Q: What does ML-r²SCAN give for SrFeAl9 (P6_3/mmc, No. 194)?
A: The absorption of a small sphere in water (700 to 1350 nm) is 3.43 μm²/μm³.

Q: What does ML-r²SCAN+rVV10 give for Sr4Bi3RuI2Br2 (P63/mmc)?
A: The reflectance (450 nm) is 30.9 %.

Q: What does ML-r²SCAN give for MgSc3TeN5 (I23)?
A: The density is 4.82 g/cm³.

Task: estimate the ML-r²SCAN result for ZnSiAsP (I212121).
Answer: largest harvesting figure 0.18 GPa